* junction between β-Ga0.5Al1.5O3 and β-Al1.25In0.25Ga0.5O3 grown on β-Al1.5Ga0.5O3(−201): an ML model of a dielectric-dependent hybrid with spin–orbit coupling (remark: this method failed a lab check) conduction band offset of β-Al1.25In0.25Ga0.5O3 with respect to β-Al1.5Ga0.5O3 -0.58 eV
* KTaO3/Sr0.5Pb0.5HfO3 on Ca0.5Pb0.5Zr0.5Ge0.5O3(001): an ML model of a dielectric-dependent hybrid with spin–orbit coupling (remark: this method failed a lab check) conduction band offset of Sr0.5Pb0.5HfO3 with respect to KTaO3 1.23 eV